This document contains no calculations or measurements, only machine-learned estimates of what each named method would give. Some random noise has been added.

Checked the estimated HSE06 neutral-interstitial binding energy for the F_i defect bound to the vacancy-dopant cluster Sb2V in Ge (Fd-3m) and got about 1.8 eV.
Entry for the Bi(0001)-on-Sc2O3(110) (bixbyite structure) interface carrying B at 5.1 atoms per nm² (remark: not checked against measurements): estimated r2SCAN work of separation (relaxed separated slabs minus the joined interface, per unit area, with the impurity on its preferred side) = 0.4 J/m2.
Result for the Sb(0001)/NaCl(001) (rock salt structure) stack with 9.7e14 atoms/cm² of S between the layers (remark: this method failed a lab check: a work of adhesion's change between two substrates), estimated r2SCAN+rVV10 level, work of adhesion (energy per area to part the interface into relaxed surfaces, leaving the impurity where the energy is lower): about 0.43 J/m².
The estimated r2SCAN number for the energy of segregation (dopant at the optimal interface site minus dopant in the semiconductor) of an extra Na atom between lattice sites at the interface of Si(110) with an overlayer of ZrVSi (relaxed from COD 9008332) (remark: an idealized interface) is -0.6 eV.
The short answer is that the estimated HSE06 binding energy (cost of moving the two defects far apart, all species neutral) for bixbyite Y2O3 with the Ru-on-Y substitution sitting right next to an extra Zr atom between lattice sites is 5.2 eV.
We consider one Nb atom in place of a host Y atom and one Te atom in place of a host O atom side by side in Y2O3 (Ia-3), for which the estimated HSE06 binding energy (energy released when two neutral defects form a neutral pair) is about 0.76 eV.
Here the segregation energy (dopant energy at the best interface site minus that inside the semiconductor) for the HfOs/Si(110) interface with one Au atom in an interstitial position (remark: an idealized interface) is given by estimated r2SCAN as -2.2 eV.
Estimated neutral-pair binding energy (positive when the pair is more stable than its separate neutral parts) for an interstitial Nb atom as a nearest neighbour of Y at a site normally held by Ge in GeO2 (P3121) (estimated HSE06): 6.2 eV.
The solute segregation energy (energy with the dopant at its preferred interface site less that with it in the semiconductor) obtained with estimated r2SCAN for one vanadium atom in an interstitial position at the SiGe(001) face beneath a layer of amorphous Si0.6Ca0.4O1.16N0.29 (remark: an idealized interface; a learned potential made the glass) is -1.3 eV.
We report the estimated r2SCAN minimum segregation energy (interface minus semiconductor interior, at the most favourable site) for the Se_Si substitutional defect placed at the amorphous Zr0.9Al0.1O1.95-on-Si(001) interface (remark: an idealized interface; a learned potential made the glass) as -0.93 eV.
Here the binding energy (energy released when two neutral defects form a neutral pair) for one Se atom in place of a host O atom and Ni at an interstitial site in adjacent positions in the BeO lattice is given by estimated HSE06 as 0.98 eV.
Estimated HSE06 puts the neutral-state binding energy for a defect pair in Sc2O3 (Ia-3) with Zr on the Sc sublattice next to the vanadium interstitial at 0.39 eV.
Here the binding energy (separated minus paired, all defects neutral) for an interstitial Co atom as a nearest neighbour of an extra Fe atom between lattice sites in SiGe is given by estimated HSE06 as 1.1 eV.
Question: For the first-neighbour pair formed by an extra Sc atom between lattice sites and a single vanadium interstitial in zinc-blende ZnS, what is the binding energy (separated minus paired, all defects neutral) in estimated HSE06? Answer: 2.0 eV.
For reference, the estimated r2SCAN segregation energy (energy change on moving the dopant from inside the semiconductor to its most stable interface site) for one vanadium atom in an interstitial position at the boundary between Si(111) and a film of PdTe (remark: an idealized interface) is -1.8 eV.
Estimated r2SCAN | one Ta atom in an interstitial position at the interface of V3Ge on SiGe(001) (remark: an idealized interface) | best-site segregation energy (interface minus semiconductor interior) | -3.3 eV
Checked the estimated r2SCAN segregation energy (final minus initial energy as the dopant leaves the semiconductor interior for the best interface site) for substitutional Si on the Ge site placed at the YSi-on-Ge(001) interface (remark: an idealized interface) and got about -0.2 eV.
For a system consisting of the defect in silicon made by adding a single Cu interstitial to a vacancy whose nearest neighbours include three Be (remark: all defects neutral), the estimated HSE06 incremental interstitial binding energy is 2.37 eV.
